{"compound": "MgNiH2", "space_group": "P4/mmm, no. 123", "method": "ML-r²SCAN", "bulk modulus K [GPa]": 109}
{"compound": "BaHf6P6PbO29", "space_group": "P21/c, no. 14", "method": "ML-r²SCAN", "bulk modulus K [GPa]": 89}
{"compound": "SrCdFeGaO5", "space_group": "P212121, no. 19", "method": "ML-r2SCAN+U", "modulus of rigidity [GPa]": 53}
{"compound": "ordered InSb0.5P0.5", "space_group": "R3m, no. 160", "method": "ML-r²SCAN", "modulus of rigidity [GPa]": 26.9}
{"compound": "TiS2", "space_group": "R-3m, no. 166", "system": "H interstitial defect", "method": "an ML model of the study of a defect (r2SCAN+rVV10, against HSE06's band edges)", "remark": "further charges may be stable", "defect formation energy E_f (EF at midgap, most favorable chemical potentials) [eV]": 0.76}
{"compound": "NpB2", "space_group": "P6/mmm, no. 191", "system": "(10-10) surface", "method": "ML-r²SCAN", "γ_surf [J/m2]": 2.57}
{"compound": "CaSn4Te5", "space_group": "C2/m", "method": "ML-r²SCAN", "bulk modulus K [GPa]": 41.1}
{"compound": "VNi6Al", "space_group": "Fm-3m, no. 225", "system": "(100) surface", "method": "ML-r²SCAN", "γ_surf [J/m2]": 2.70}
{"compound": "SrV4O9", "space_group": "P4/n, no. 85", "system": "(001) surface, from the bulk band edges", "method": "ML-HSE06", "ionization potential [eV]": 4.67}
{"compound": "K3Sb3NpTe8", "space_group": "R-3m", "method": "ML-r2SCAN+rVV10", "CBM effective mass [m0]": 3.5}
{"compound": "R-3m Ti8C5(01-12) on Pbam PbZrO3(001)", "method": "ML-r2SCAN+rVV10 with HSE06 band edges", "remark": "this method failed a lab check", "ΦBn [eV]": 0.41}
{"compound": "AlSbF8", "space_group": "P2, no. 3", "method": "ML-rev-vdW-DF2", "E_f [eV atom⁻¹]": -2.83}
{"compound": "pyrite-type ZnO2", "system": "S-on-O substitution", "method": "ML-HSE06", "remark": "further charges may be stable", "(0/-1) acceptor level above the valence band [eV]": 3.46}
{"compound": "Cr3Cu2Ge2BiO16", "space_group": "P2/m", "method": "ML-HSE06", "predicted energy gap [eV]": 0.25}
{"compound": "ordered Sr2.5Ca2.5Ga4PdRh", "space_group": "Pmma, no. 51", "method": "ML-r²SCAN", "modulus of rigidity [GPa]": 23.2}
{"compound": "P-3m1 MgI2(0001)/P63/mmc Mg(0001)", "method": "ML-r2SCAN+rVV10", "remark": "this method failed a lab check", "separation work [J/m2]": 0.23}
{"compound": "ThSb2O7", "space_group": "I-43m", "method": "ML-r2SCAN+U", "E_f [eV atom⁻¹]": -2.22}
{"compound": "Ca5Ga6O14", "space_group": "Cmc21, no. 36", "system": "Au-on-Ga substitution", "method": "an ML model of the study of a defect (r2SCAN, against HSE06's band edges)", "remark": "further charges may be stable", "defect formation energy E_f (EF at midgap, most favorable chemical potentials) [eV]": 2.74}
{"compound": "glassy Co–Ti–Si (62 at.% Co, 18 at.% Ti and 20 at.% Si)", "method": "ML-r²SCAN", "remark": "a learned potential made the glass", "ρ [g cm⁻³]": 7.16}
{"compound": "InP0.6875Sb0.3125/In0.5Al0.5As0.875Sb0.125 on Zn0.625Mg0.375Se(001)", "method": "ML-HSE06 with spin–orbit coupling", "remark": "this method failed a lab check", "conduction band lineup (In0.5Al0.5As0.875Sb0.125 measured from InP0.6875Sb0.3125) [eV]": 0.30}
{"compound": "Ge–Sb–Se glass (30 at.% Ge, 26 at.% Sb and 44 at.% Se)", "method": "ML-r2SCAN with HSE06's shift", "remark": "a learned potential made the glass; this method failed a lab check", "predicted optical band gap (Tauc) [eV]": 0.68}
{"compound": "P4/nmm NdOCl(001)/P-4m2 InGaSb2(001) [zincblende (100)]", "method": "ML-r2SCAN+rVV10", "remark": "this method failed a lab check", "separation work [J/m2]": 0.31}
{"compound": "SrIr2AuBi2", "space_group": "P-4m2", "method": "ML-r²SCAN", "E_f [eV atom⁻¹]": -0.16}
{"compound": "Ga–Te–Se glass (26 at.% Ga, 44 at.% Te and 30 at.% Se)", "method": "ML-HSE06", "remark": "a learned potential made the glass", "predicted bandgap energy with band tails omitted [eV]": 1.55}
{"compound": "Ba4SrSn5O15", "space_group": "R-3m", "method": "ML-r²SCAN", "modulus of rigidity [GPa]": 99}
{"compound": "C10H9N3O4", "space_group": "P-1, no. 2", "method": "ML-r2SCAN+rVV10", "hole effective mass [m0]": 7.8}
{"compound": "ordered NaI0.8Br0.2", "space_group": "I4/mmm, no. 139", "method": "ML-HSE06", "predicted energy gap [eV]": 4.71}
{"compound": "Y2SiO5(−111)–Pb(111) interface", "method": "ML-r2SCAN+rVV10", "remark": "this method failed a lab check", "ideal work of separation (W_sep) [J/m2]": 0.55}
{"compound": "3C-SiC(001)–BaSi interface", "method": "ML-r²SCAN", "interfacial energy [J/m2]": 1.67}
{"compound": "V5RhSi2", "space_group": "P-4m2", "method": "ML-r²SCAN", "E_f [eV atom⁻¹]": -0.59}
{"compound": "Ni–Co–Nb–N glass (25 at.% Ni, 20 at.% Co, 20 at.% Nb and 35 at.% N)", "method": "ML-r²SCAN", "remark": "a learned potential made the glass", "E_form [eV atom⁻¹]": -0.24}
{"compound": "CdRbNpH6", "space_group": "P-31c", "method": "ML-r2SCAN+U", "predicted energy gap [eV]": 1.43}